Estimated by a model fitted to DFT

Cmcm ScSi(111) on Fm-3m NbN(100)
functional: surrogate r2SCAN+rVV10
work of separation (WoS): 2.17 J m-2

V-terminated VB₂(0001) with an Ag(111) overlayer
functional: surrogate r2SCAN+rVV10
remark: this method has passed no lab check, and failed one on pairs that react
interfacial cleavage energy: 3.26 J m-2

PtIn₂(111)/Rb₂Te(111) junction
functional: surrogate r2SCAN+rVV10
remark: this method failed a lab check: work of separation
work of separation (WoS): 0.37 J m-2

Pnma Na2S5(011) on I41/a BaMoO4(101)
functional: surrogate r2SCAN+rVV10
work of separation (WoS): 0.39 J m-2

InTaO₄(010) with a Ce(111) overlayer
functional: surrogate r2SCAN+rVV10
remark: this method failed a lab check: a work of adhesion's change between two substrates
interfacial cleavage energy: 2.56 J m-2

CaAg(010)/Cu₂SiS₃(010) junction
functional: surrogate r2SCAN+rVV10
remark: this method failed a lab check: work of separation
work of separation (WoS): 1.57 J m-2

Ni₃N(0001)/InSe(0001) (P6̄m2) junction
functional: surrogate r2SCAN+rVV10
remark: this method failed a lab check: work of separation
work of separation (WoS): 1.23 J m-2

CuTe(001)/GaP(100) junction
functional: surrogate r2SCAN+rVV10
remark: this method failed a lab check: work of separation
work of separation (WoS): 0.26 J m-2

NiB(010)/Ba₃P₄(100) junction
functional: surrogate r2SCAN+rVV10
remark: this method failed a lab check: work of separation
work of separation (WoS): 1.68 J m-2

TiSi-terminated Ti₅Si₃(101̄1) with a Li(110) overlayer
functional: surrogate r2SCAN+rVV10
remark: this method has passed no lab check, and failed one on pairs that react
interfacial cleavage energy: 1.94 J m-2

InP(110)/BaMgF₄(010) junction
functional: surrogate r2SCAN+rVV10
work of separation (WoS): 0.65 J m-2

Fm-3m PbSe(100) on I-4 ZnIn2Te4(100)
functional: surrogate r2SCAN+rVV10
work of separation (WoS): 0.25 J m-2